Estimated by a model fitted to DFT

Calculations on I-42d CuGaSe2(101) on Fd-3m Ge(110) with estimated r²SCAN+rVV10 yield an ideal work of separation of 1.08 J m⁻². Calculations on SiC(100) (F-43m) on an InP(110) (F-43m) substrate with estimated r²SCAN+rVV10 yield an ideal work of separation of 2.97 J m⁻². Calculations on Ca(111) in contact with Si-terminated Mo5Si3(110) (W5Si3 type) with estimated r²SCAN+rVV10 (remark: this method has passed no lab check, and failed one on pairs that react) yield an ideal work of separation of 2.25 J m⁻². Calculations on PtGe2(010) (Pnnm) on a MnPt(110) (P4/mmm) substrate with estimated r²SCAN+rVV10 yield an ideal work of separation of 2.71 J m⁻². With estimated r²SCAN+rVV10, we obtain for Sc3InN(111) (Pm-3m) on a Co2Al9(101) (P21/c) substrate an ideal work of separation of 3.08 J m⁻². Calculations on Ni3N(10-11) (P6322) on a CoSn2(101) (I4/mcm) substrate with estimated r²SCAN+rVV10 yield an ideal work of separation of 3.4 J m⁻². With estimated r²SCAN+rVV10, we obtain for SrTl(100) (Pm-3m) on a ZnTe(110) (F-43m) substrate (remark: this method failed a lab check: work of separation) an ideal work of separation of 1.06 J m⁻². With estimated r²SCAN+rVV10, we obtain for R3m NiS(11-20) on Pm-3m RuAl(100) an ideal work of separation of 3.72 J m⁻².